Estimates for ideal, clean interfaces

[ML-estimated r²SCAN+rVV10] YCuS₂ (100) covered by GaSb (100): work of separation = 0.54 J/m²
[ML-estimated r²SCAN+rVV10] Sr₂Nb₂O₇ (010) covered by LaSF (001): work of separation = 0.46 J/m²
[ML-estimated r²SCAN+rVV10] Na₂S (110) covered by V₂C (010) (remark: this method failed a lab check: work of separation): work of separation = 1.44 J/m²
[ML-estimated r²SCAN+rVV10] NaScO₂ (0001) covered by Hf (101̄1) (remark: this method failed a lab check: work of separation): work of separation = 0.72 J/m²
[ML-estimated r²SCAN+rVV10] MoB (001) covered by MoP (0001): work of separation = 5.59 J/m²
[ML-estimated r²SCAN+rVV10] YAlO₃ (010) covered by Sr (111) (remark: this method failed a lab check: a work of adhesion's change between two substrates): work of separation = 2.39 J/m²
[ML-estimated r²SCAN+rVV10] orthorhombic CsPbBr₃ (010) covered by KDyS₂ (101̄4): work of separation = 0.63 J/m²
[ML-estimated r²SCAN+rVV10] P21/m NbSe3(001) on Fm-3m Rb2Te(110) (remark: this method failed a lab check: work of separation): work of separation = 0.38 J/m²
[ML-estimated r²SCAN+rVV10] Pm-3m YPt3(100) on Fm-3m Au(100): work of separation = 3.52 J/m²
[ML-estimated r²SCAN+rVV10] Sc(0001) on KCl(110) (rock salt structure) (remark: this method failed a lab check: a work of adhesion's change between two substrates): work of separation = 0.72 J/m²
[ML-estimated r²SCAN+rVV10] PtF₄ (100) covered by Au (111) (remark: this method failed a lab check: work of separation): work of separation = 1.05 J/m²
[ML-estimated r²SCAN+rVV10] LaCuOSe (100) covered by Cu (110) (remark: this method failed a lab check: work of separation): work of separation = 1.26 J/m²
[ML-estimated r²SCAN+rVV10] SrZn₂P₂ (0001) covered by TiN (100) (remark: this method failed a lab check: work of separation): work of separation = 0.9 J/m²
[ML-estimated r²SCAN+rVV10] ferroelectric orthorhombic ZrO₂ (100) covered by HoRh (100) (remark: this method failed a lab check: work of separation): work of separation = 2.05 J/m²
[ML-estimated r²SCAN+rVV10] Co₃O₄ (111) covered by AlInP₂ (100) [zincblende (110)]: work of separation = 2.16 J/m²
[ML-estimated r²SCAN+rVV10] ScGe₂ (021) covered by Pd (100): work of separation = 3.76 J/m²
[ML-estimated r²SCAN+rVV10] Al₄C₃ (0001) covered by Sm₂O₂S (0001): work of separation = 1 J/m²
[ML-estimated r²SCAN+rVV10] BeF₂ (101̄0) covered by YbPd (110) (remark: this method failed a lab check: work of separation): work of separation = 1.18 J/m²
[ML-estimated r²SCAN+rVV10] Bi₂Se₃ (0001) covered by BaGeF₆ (112̄0): work of separation = 0.17 J/m²
[ML-estimated r²SCAN+rVV10] SiGe (110) covered by Mo (110) (remark: this method failed a lab check: work of separation): work of separation = 3.7 J/m²
[ML-estimated r²SCAN+rVV10] cubic ZrO₂ (110) covered by LaMg (111) (remark: this method failed a lab check: work of separation): work of separation = 1.81 J/m²
[ML-estimated r²SCAN+rVV10] ThIr₅ (101̄0) covered by PtSi (011): work of separation = 3.43 J/m²
[ML-estimated r²SCAN+rVV10] MgCO₃ (101̄4) covered by Ca (111) (remark: this method failed a lab check: a work of adhesion's change between two substrates): work of separation = 0.59 J/m²
[ML-estimated r²SCAN+rVV10] R-3c NaNO3(10-14) on R-3c InF3(10-14): work of separation = 1.03 J/m²
[ML-estimated r²SCAN+rVV10] ZrSiO₄ (100) covered by PtSn (101̄1) (remark: this method failed a lab check: work of separation): work of separation = 0.74 J/m²
[ML-estimated r²SCAN+rVV10] NiAs (101̄1) covered by PdTe₂ (0001): work of separation = 1.31 J/m²
[ML-estimated r²SCAN+rVV10] Sr-terminated SrMoO₃ (001) covered by Ir (111) (remark: this method has passed no lab check, and failed one on pairs that react): work of separation = 1.73 J/m²
[ML-estimated r²SCAN+rVV10] P6/mmm YSi2(10-10) on P4/nmm LaOF(001) (remark: this method failed a lab check: work of separation): work of separation = 1.06 J/m²
[ML-estimated r²SCAN+rVV10] Ni₃Si (110) covered by PtGe₂ (110): work of separation = 3.59 J/m²
[ML-estimated r²SCAN+rVV10] CaAg (111) covered by NbSb₂ (101̄): work of separation = 1.89 J/m²
[ML-estimated r²SCAN+rVV10] P-6m2 MoP(10-10) on P4/mbm RbAlF4(111) (remark: this method failed a lab check: work of separation): work of separation = 0.29 J/m²
[ML-estimated r²SCAN+rVV10] ScPt (111) covered by Ti₃AlN (110): work of separation = 4.09 J/m²